# Values estimated by a neural network for real and hypothetical materials (not calculations)

ML-r²SCAN run on trigonal Co6GaTi3Mg5 (P3m1) finished: largest on-site spin moment (sphere-integrated) = 1.17 μ_B
ML-r2SCAN+U run on monoclinic Ru4O3F5 (Pc) finished: largest on-site spin moment (sphere-integrated) = 0.63 μ_B
ML-r2SCAN+rVV10 run on CsInRu4 (P4/nbm) finished: largest on-site spin moment (sphere-integrated) = 0.47 μ_B
ML-r2SCAN+U run on hexagonal Hf2Cu2O5 (P63mc) finished: largest on-site spin moment (sphere-integrated) = 0.65 μ_B
ML-r²SCAN run on tetragonal Cu3Rh2V3 (I-4m2) finished: largest on-site spin moment (sphere-integrated) = 0.97 μ_B
ML-r²SCAN run on hexagonal GaCrNbC (P-6m2) finished: largest on-site spin moment (sphere-integrated) = 1.93 μ_B
ML-r²SCAN run on orthorhombic ZnV2TiZr2Ca9 (Cmcm) finished: largest on-site spin moment (sphere-integrated) = 1.98 μ_B
ML-r²SCAN run on orthorhombic Mn2MgAsP (Cmcm) finished: largest on-site spin moment (sphere-integrated) = 3.43 μ_B
ML-r²SCAN run on monoclinic Ni3CuFe (C2) finished: largest on-site spin moment (sphere-integrated) = 3.05 μ_B
ML-r2SCAN+U run on triclinic SnTi2FeO6 (P1) finished: largest on-site spin moment (sphere-integrated) = 3.38 μ_B
ML-r2SCAN+U run on Cu3TiSn2(PO4)6 (Cmm2) finished: largest on-site spin moment (sphere-integrated) = 0.78 μ_B
ML-r²SCAN run on orthorhombic Sn3NpHf2Li3O (Imm2) finished: largest on-site spin moment (sphere-integrated) = 3.44 μ_B